Output of a DFT surrogate for known or invented materials (not simulated directly):

Q: What does ML-r²SCAN give for Ga5Cu12Pd2Au5 (P4/mmm)?
A: The plasma frequency is 6.40 eV.

Task: estimate the ML-r²SCAN result for Mg9 Y1 Zn3 (No. 12).
Answer: plasma frequency 4.61 eV

Task: estimate the ML-r²SCAN result for Ba6CuZn (P-31c).
Answer: plasma frequency 1.53 eV

Task: estimate the ML-r²SCAN result for Ba1 Pt2 Zn9 (No. 141).
Answer: plasma frequency 3.42 eV

Q: What does ML-r²SCAN give for Li1 Si3 Sr2 (No. 70)?
A: The plasma frequency is 0.67 eV.

Q: What does an ML model of the bands' velocities (r2SCAN, with PBEsol's spin-orbit correction) give for Ba1 Hg1 (No. 221)?
A: The plasma energy in r2SCAN is 4.54 eV.

Q: What does ML-r²SCAN give for Al3 La1 Rh1 (No. 107)?
A: The plasma frequency is 4.55 eV.

Q: What does ML-r²SCAN give for Mo5 Nb1 Ti2 (No. 139)?
A: The plasma frequency is 7.10 eV.

Task: estimate the ML-r²SCAN result for Al2 In3 Pt3 Zn1 (No. 38).
Answer: plasma frequency 5.65 eV

Task: estimate the ML-r²SCAN result for Er1 In1 Pt4 (No. 216).
Answer: plasma frequency 3.79 eV

Q: What does ML-r²SCAN give for Sr5Ga5Ni6Ir2 (P-3)?
A: The plasma frequency is 2.66 eV.

Q: What does ML-r²SCAN give for Fe1 Mo3 Ta4 (No. 47)?
A: The plasma frequency is 5.08 eV.

Q: What does ML-r²SCAN give for Hf1 Ir6 Sc5 (No. 71)?
A: The plasma frequency is 4.78 eV.

Q: What does ML-r²SCAN give for Bi2 P2 Pt7 Y3 Zn6 (No. 129)?
A: The plasma frequency is 3.72 eV.

Task: estimate the ML-r²SCAN result for Al1 Rh1 Ta1 (No. 63).
Answer: plasma frequency 4.40 eV

Task: estimate the ML model of the bands' velocities (r2SCAN, with PBEsol's spin-orbit correction) result for C4 Co1 V2 W1 (No. 140).
Answer: plasma energy in r2SCAN 2.96 eV

Task: estimate the ML-r²SCAN result for Pt5 Si1 Sn2 (No. 55).
Answer: plasma frequency 3.59 eV

Task: estimate the ML-r²SCAN result for Au1 La1 Zn3 (No. 63).
Answer: plasma frequency 4.29 eV

Q: What does ML-r²SCAN give for Fe1 Ir6 Si1 (No. 225)?
A: The plasma frequency is 4.34 eV.

Q: What does ML-r²SCAN give for CuZnAs (F-43m)?
A: The plasma frequency is 4.21 eV.

Task: estimate the ML-r²SCAN result for Mn1 Rh4 Sc3 (No. 166).
Answer: plasma frequency 4.08 eV

Q: What does ML-r²SCAN give for ordered Sr3.5Ca0.5Zr7ScNi4 (No. 65)?
A: The plasma frequency is 1.93 eV.

Q: What does ML-r²SCAN give for CaIrAl2 (Pnma)?
A: The plasma frequency is 2.57 eV.

Q: What does ML-r²SCAN give for B4 Ir1 Yb1 (No. 55)?
A: The plasma frequency is 2.13 eV.

Q: What does ML-r²SCAN give for Ag2 Al9 Y3 (No. 71)?
A: The plasma frequency is 3.45 eV.

Task: estimate the ML-r2SCAN+rVV10 result for Bi1 Pd1 Y3 (No. 62).
Answer: plasma frequency 1.66 eV

Q: What does ML-r²SCAN give for Ag4 Ba3 F2 I1 O4 (No. 11)?
A: The plasma frequency is 1.46 eV.

Q: What does ML-r²SCAN give for Bi1 Mg7 (No. 187)?
A: The plasma frequency is 5.16 eV.

Task: estimate the ML-r²SCAN result for Co3 Pd2 Zr3 (No. 11).
Answer: plasma frequency 2.40 eV

Q: What does ML-r²SCAN give for Al1 Cu4 Ga1 Mg3 (No. 12)?
A: The plasma frequency is 5.93 eV.

Q: What does ML-r2SCAN+rVV10 give for Sb1 Sn1 Sr1 (No. 129)?
A: The plasma frequency is 3.83 eV.

Task: estimate the ML-r²SCAN result for Ba1 N1 Ru1 (No. 15).
Answer: plasma frequency 3.73 eV